Approximate values from a learned model for real and hypothetical materials (not simulated directly)

- cobalt tin fluoride (CoSnF7) in No. 20, (170) surface, from the bulk band edges: ML-HSE06 ionization potential 11.71 eV
- LaAlO3 in Pnma, (100) surface, from the bulk band edges: ML-r2SCAN ionization potential 6.64 eV
- Cu2ZnGeSe2S2 in No. 5, (101) surface, from the bulk band edges: ML-r2SCAN ionization potential 5.35 eV
- LaBN2 in No. 2, (101) surface, from the bulk band edges: ML-HSE06 ionization potential 4.53 eV
- FeMo2Se4 in P-1, (010) surface, from the bulk band edges: ML-HSE06 ionization potential 5.39 eV
- ScGa(BO3)2 in No. 148, (01-12) surface, from the bulk band edges: ML-r2SCAN ionization potential 8.65 eV
- Ho(OH)2F in No. 11, (001) surface, from the bulk band edges: ML-r2SCAN+rVV10 (remark: 4f levels left out) ionization potential 6.26 eV
- Ga2CaSe4 in Cccm, (001) surface, from the bulk band edges: ML-HSE06 ionization potential 5.08 eV
- La4N2Se2O in No. 12, (20-1) surface, from the bulk band edges: ML-HSE06 ionization potential 4.90 eV
- strontium cyanamide in No. 166, (10-14) surface, from the bulk band edges: ML-HSE06 ionization potential 5.23 eV
- NdAsSe in Pnma, (100) surface, from the bulk band edges: ML-r2SCAN (remark: 4f levels left out) ionization potential 4.79 eV
- SrMgSbF in P4/nmm, (100) surface, from the bulk band edges: ML-r2SCAN+rVV10 ionization potential 3.89 eV